compound	symmetry	system	method	work function Φ [eV]
intermetallic Zr<sub>3</sub>Au<sub>4</sub>	I4/mmm, #139	(1 0 0) surface	ML-r2SCAN meta-GGA	3.8
Al<sub>2</sub>CrFe<sub>5</sub>Si<sub>6</sub>Ge	P2/m, #10	(0 0 1) surface	ML-r2SCAN meta-GGA	4.6
intermetallic Nb<sub>5</sub>GaSn<sub>5</sub>Pt	P1, #1	(1 -1 0) surface	ML-r2SCAN meta-GGA	4.3
scandium niobium silicide ScNbSi<sub>4</sub>	Immm, #71	(1 1 2) surface	ML-r²SCAN+rVV10	4.3